# Approximate values from a learned model for known or invented materials (not first-principles results)

Mn on Mg's site in YMgScO4 (Pnma) was studied in ML-DFT-HSE06 (remark: further charges may be stable), where its donor level (+1/0) above E<sub>v</sub> equals 2.21 eV. Within ML-r2SCAN+rVV10 with HSE06 band edges, K on Na's site in K2NaAlBi2 (Ibam) (remark: further charges may be stable) is found to have a donor level (+1/0) above E<sub>v</sub> of 0.01 eV. Within ML-DFT-HSE06, As on Si's site in Cu2ZnSiSe2S2 (C2) (remark: further charges may be stable) is found to have a donor level (+1/0) above E<sub>v</sub> of 1.06 eV. A vacant Ag site (Va<sub>Ag</sub>) in MgAg<sub>2</sub>SiS<sub>4</sub> (I-4) was studied in ML-DFT-HSE06 (remark: further charges may be stable), where its donor level (+1/0) above E<sub>v</sub> equals 0.07 eV.